Estimates, from a fitted model

For each compound: ML-estimated Poisson's ratio; ML-estimated θ_D [kelvins]; ML-estimated average volume per atom [Å³/atom]
MnAl₀.₉In₀.₁Cu₂ = 0.31 339 13.37
Hf₃GeC₂ = 0.22 445 14.50
Zn₀.₇Mg₀.₃ = 0.27 343 16.46
Sm₂FeP₂S₄ = 0.25 330 19.85
Ho₂SeO₆ = 0.31 400 12.48
Ti₀.₂₅Zr₀.₇₅N₀.₉₆ = 0.24 613 11.53
Nd₀.₉Dy₀.₁ = 0.28 158 33.7
Pt₆As₅ [C2/c] = 0.38 214 17.15
Ba₀.₉₂Ni₄Sb₈.₀₅Sn₃.₉₅ = 0.26 263 23.6
BaB6As4O16 = 0.26 360 12.95
InRu = 0.31 320 16.62
Ba₄Ti₆SnN = 0.27 207 26.5
Ti₂V₇.₉₇As₀.₀₃C₉N = 0.21 845 9.69
Hf₀.₉₇Ti₀.₀₃C₀.₉₈₂ = 0.17 566 12.71
Ca3Nb = 0.29 213 34.9
In2Te4Pb [Pnma] = 0.27 159 33.2
BaCd(CO₃)₂ = 0.34 331 13.27
Pd₁.₉₉Co₀.₀₁Zn₁₁ = 0.30 330 14.59
La₃GaSe₅O = 0.29 240 24.3
Hf6V4B7N3 = 0.20 574 11.15
Ni₄P₈.₆Sn₃.₄ = 0.27 363 16.81
Tm₀.₉₅Lu₀.₀₅ = 0.23 193 30.2
In₂SrAl₂O₇ = 0.32 438 13.39
GdYbO₃ = 0.28 388 13.88